Task: estimate the ML-DFT-r2SCAN result for La2Cu2Cd (P4/mbm).
Answer: states at Fermi level 0.85 per eV per atom

Q: What does ML-DFT-r2SCAN give for Ca₃Co₂Tl₉ (Immm, orthorhombic)?
A: The states at Fermi level is 0.420 per eV per atom.

Task: estimate the ML-DFT-PBEsol result for Y4GeAs2Se (P2/m).
Answer: states at Fermi level 0.135 per eV per atom

Task: estimate the ML-DFT-r2SCAN result for CaInZn (P6₃/mmc, hexagonal).
Answer: states at Fermi level 0.359 per eV per atom